# Output of a DFT surrogate

1. (110) tetragonal barium gadolinium tantalum oxide surface: ML-r²SCAN ionization energy 4.28 eV
2. Al0.875Ga0.125As0.0625Sb0.9375/AlSb on GaSb(110): ML-HSE06+SOC (remark: this method failed a lab check) barrier height for electrons going from Al0.875Ga0.125As0.0625Sb0.9375 to AlSb -0.01 eV
3. (211) La3BiO surface (Pm-3m, #221): ML-r²SCAN+rVV10 E_vac − E_F 2.84 eV
4. (201) Cr5Si4 surface (P41212, #92): ML-r²SCAN E_vac − E_F 4.57 eV